ML-r2SCAN meta-GGA predicts that BaMgZnF6 (P-31c) has a F_vib including zero-point energy at 600 K of -106 meV per atom.